A fitted model's guesses for known or invented materials (not first-principles results).

When Rb2LiBTe2S [C2/c] is calculated with ML-optB86b-vdW, the formation enthalpy is -0.84 eV atom⁻¹.
When Sc4GaS [Pnma] is calculated with ML-r²SCAN+rVV10, the shear modulus G is 46.3 GPa.
We ran ML-DFT (r2SCAN) on Ta6Nb4Cd20O45 [Cc] and found that its effective mass (holes) is 7.5 m_0.
When SrPb2Se3S4O8 [Pna21] is calculated with ML-hybrid DFT (HSE06), the electronic part of the relative permittivity (εel) is 4.15.
When a cubic ThN(111) contact on monoclinic LuNbO4(22-1) is calculated with ML-r²SCAN+rVV10 with HSE06 band edges (remark: this method failed a lab check), the electron barrier height is 0.72 eV.
We ran ML-DFT (r2SCAN) on the RaCu2ThS4(101) surface [C2/m] (from the bulk band edges) and found that its IP is 4.73 eV.
We ran ML-DFT (r2SCAN) on TaTi9Tc6Pd7Pt4 [P1] and found that its incompressibility is 217 GPa.
We ran ML-DFT-PBEsol on Zr5Ta2Te2N [Ima2] and found that its shear modulus G is 61 GPa.
When the point defect Tb_La in La2O2Te [I4/mmm] (growth conditions giving the lowest defect formation energy) is calculated with ML-r²SCAN with HSE06 band edges (remark: further charges may be stable), the defect formation energy with EF halfway between the VBM and CBM is 0.06 eV.
When the (101) surface of V5MoGeSi [Pmm2] is calculated with ML-DFT (r2SCAN), the work function is 4.16 eV.
When the point defect V_Si in CaSiAs2S6 [P-1] is calculated with ML-r²SCAN with HSE06 band edges (remark: further charges may be stable), the (0/-) acceptor level above the valence band is 1.53 eV.
We ran ML-r²SCAN+rVV10 on C2/c Y2GeO5(20-1) on Fd-3m C(100) (remark: this method failed a lab check) and found that its separation work is 1.79 J m⁻².
When SrTiCu [C2/m] is calculated with ML-DFT (r2SCAN), the plasma frequency is 2.37 eV.
When AlN(10-10) contacted by Bi is calculated with ML-DFT (r2SCAN), the interface energy E_int is 2.16 J m⁻².
We ran ML-HSE06 on a learned potential's paths on beryllium vacancy migration in Ba2BeSb2 [Ibam] (ion charge: 2, path: the easiest) and found that its migration energy is 1.48 eV.
When a neutral O vacancy in KYSi3O8 [P-1] (O-rich) is calculated with ML-r²SCAN+U, the formation enthalpy is 5.73 eV.
We ran ML-DFT (r2SCAN) on Nb5S4 [I4/m] and found that its ρ(300 K) is 96 uOhm cm.
When the neutral point defect V_Ce in Ce2GaS [I41/amd] (Ce-rich regime) is calculated with ML-r²SCAN+rVV10, the formation enthalpy is 3.11 eV.
When a Rh3Sr/a-SiO2 stack is calculated with ML-DFT (r2SCAN) (remark: a learned potential made the glass), the unrelaxed Wad is 1.56 J m⁻².
When MgFeTiO4 [P41] (at T = 300 K) is calculated with ML-DFT (r2SCAN), the lattice contribution to thermal conductivity in the isotopically pure limit is 11.1 W/(m·K).
When the (001) surface of Al2GeO5 [Pnma] (from the bulk band edges) is calculated with ML-DFT (r2SCAN), the IP is 8.94 eV.
When SiO2/HfO2 (amorphous, oxide dipole layer with Ta/W = 75/25) is calculated with ML-DFT (r2SCAN) (remark: a learned potential made the glass; this method failed a lab check; the HfO2 is largely crystalline), the ΔVT is -0.226 V.
We ran ML-DFT (r2SCAN) on Sm2Cu2Tl [Cmmm] and found that its incompressibility is 69 GPa.
We ran ML-DFT (r2SCAN) on Ti2SrSb [P63/mmc] and found that its incompressibility is 55 GPa.